# Machine-learning estimates for known or invented materials (not calculations)

We ran ML-HSE06 on a learned potential's paths on Ge migration by the vacancy mechanism in K2Zn3GeP4 in C222 (charge: 2, path: the easiest) and found that its migration energy is 1.21 eV. We ran ML-r2SCAN+rVV10 on Na(C6H6N4)(AsF6) in P-1 and found that its effective mass of electrons is 4.7 m_e.